{"compound": "tin", "space_group": "No. 141", "system": "scandium dissolved at low concentration", "method": "ML-r2SCAN", "ΔH_sol (elemental solute reference) [eV]": -0.62}